Approximate values: calculated results with some random noise added.

Approximate r2SCAN meta-GGA puts the binding energy of the solute-vacancy pair (positive when bound) for diffusion of the Ti_Ru-V_Ru complex in hcp Ru at about 0.11 eV.
The approximate r2SCAN meta-GGA value of the binding energy of the solute-vacancy pair (positive when bound) for diffusion of the Pd_Rh-V_Rh complex in fcc Rh is about 0.06 eV.
Property: binding energy of the solute-vacancy pair (positive when bound); system: diffusion of the Sn_Al-V_Al complex in fcc Al; approximate r2SCAN meta-GGA value: 0.3 eV.
The approximate r2SCAN meta-GGA functional places the binding energy of the solute-vacancy pair (positive when bound) for diffusion of the Re_Ta-V_Ta complex in bcc Ta at 0.2 eV.
The approximate r2SCAN meta-GGA data give the binding energy of the solute-vacancy pair (positive when bound) for Pd migration by the vacancy mechanism in Cu (Fm-3m, fcc, on Cu's site, paired with a vacancy of Cu) as 0.0 eV.
This section concerns diffusion of the Cr_W-V_W complex in bcc W (remark: The final single points moved r2SCAN's barrier by +0.25 eV, so it depends on the k-points, or on which electronic state a run finds), whose binding energy of the solute-vacancy pair (positive when bound) in approximate r2SCAN meta-GGA is 0.03 eV.
The binding energy of the solute-vacancy pair (positive when bound) for diffusion of the Re_Ti-V_Ti complex in hcp Ti, according to approximate r2SCAN meta-GGA, is 0.20 eV.
If approximate r2SCAN meta-GGA is used for diffusion of the Mn_Ag-V_Ag complex in fcc Ag, the resulting binding energy of the solute-vacancy pair (positive when bound) is about 0.0 eV.
The approximate r2SCAN meta-GGA value of the binding energy of the solute-vacancy pair (positive when bound) for diffusion of the Si_Ni-V_Ni complex in fcc Ni is 0.10 eV.
Using approximate r2SCAN meta-GGA, we find that the binding energy of the solute-vacancy pair (positive when bound) for diffusion of the Mo_Cu-V_Cu complex in fcc Cu is about 0.0 eV.
For reference, the approximate r2SCAN meta-GGA binding energy of the solute-vacancy pair (positive when bound) for diffusion of the Mo_W-V_W complex in bcc W is about 0.01 eV.
Modelling Cu migration by the vacancy mechanism in Ag (Fm-3m, fcc, on Ag's site, paired with a vacancy of Ag) with approximate r2SCAN meta-GGA, one finds that the binding energy of the solute-vacancy pair (positive when bound) is about 0.03 eV.
For diffusion of the Cu_Au-V_Au complex in fcc Au, the binding energy of the solute-vacancy pair (positive when bound) expected from approximate r2SCAN meta-GGA is about 0.08 eV.
Here the binding energy of the solute-vacancy pair (positive when bound) for diffusion of the Zr_Mo-V_Mo complex in bcc Mo is given by approximate r2SCAN meta-GGA as about 0.19 eV.
If you need the binding energy of the solute-vacancy pair (positive when bound) for Si migration by the vacancy mechanism in Au (Fm-3m, fcc, on Au's site, paired with a vacancy of Au), approximate r2SCAN meta-GGA gives about 0.31 eV.
This section concerns diffusion of the Ge_Mo-V_Mo complex in bcc Mo, whose binding energy of the solute-vacancy pair (positive when bound) in approximate r2SCAN meta-GGA is about 0.45 eV.
The approximate r2SCAN meta-GGA binding energy of the solute-vacancy pair (positive when bound) for Ga migration by the vacancy mechanism in Ag (Fm-3m, fcc, on Ag's site, paired with a vacancy of Ag) is 0.1 eV.
